PrOCl(001) [P4/nmm]/InAs(110) [F-43m] heterojunction / ML-r2SCAN+rVV10 with HSE06 band edges (remark: 4f levels left out) / barrier height for holes going from the film to the substrate -2.8 eV
AgGa2Mg2TeP2S2 (space group R3m, No. 160), gallium on the magnesium site / ML-HSE06 (remark: further charges may be stable) / E(0/+) - E_VBM 0.8 eV
Mo2FeSe4 (space group P1, No. 1) / ML-r2SCAN+rVV10 / predicted electronic band gap 0.2 eV
film of a-Lu0.6Sr0.4O1.3 on Si / ML-r2SCAN with hybrid band edges (remark: a learned potential made the glass; this method failed a lab check) / barrier height for electrons going from the semiconductor to the insulator 1.4 eV
MgBe3S4 (space group P-43m), (310) surface / ML-r2SCAN+rVV10 / specific surface energy 0.9 J/m2
Mg3Cs4H10 (space group Cmce, No. 64), zinc interstitial / ML-HSE06 (remark: further charges may be stable) / E(0/+) - E_VBM 2.4 eV
amorphous Sb86B14 oxynitride with 18% N / ML-r2SCAN+rVV10 (remark: a learned potential made the glass) / formation energy E_f -1.4 eV per atom
RbSnS2O8 (space group P-1, No. 2) / ML-r2SCAN / hole eff. mass 10 m_e
Pt4Mg9Y11 (space group Cmmm, No. 65) / ML-r2SCAN / predicted electronic band gap 0.0 eV
Ni2LiO2 (space group Pnma, No. 62) / ML-r2SCAN / G 69 GPa
amorphous B70Ga30 oxide / ML-r2SCAN+rVV10 (remark: a learned potential made the glass) / modulus of elasticity 48 GPa
Bi(0001) on MgAl2O4(001) (spinel structure) / ML-r2SCAN+rVV10 (remark: this method failed a lab check) / separation work 0.3 J/m2
Ba3LiSb3AsSe5 (space group Cc) / ML-r2SCAN+rVV10 / ΔH_f -1.3 eV per atom
PbSn0.25Hf0.75O3–Pb0.5Sr0.5HfO3 heterointerface, (001) orientation, at the in-plane lattice constant of BiYO3 / an ML model of a dielectric-dependent hybrid with spin–orbit coupling (remark: this method failed a lab check) / barrier height for holes going from the first layer to the second layer -0.1 eV
Na0.5K0.5NbO3–PbTi0.5Sn0.5O3 heterointerface, (001) orientation, at the in-plane lattice constant of SrTiO3 / an ML model of a dielectric-dependent hybrid with spin–orbit coupling (remark: this method failed a lab check) / barrier height for holes going from the first layer to the second layer -0.9 eV
CsCaBiI6 (space group P-31c), (0001) surface / ML-r2SCAN / ionization potential (IP) 6.0 eV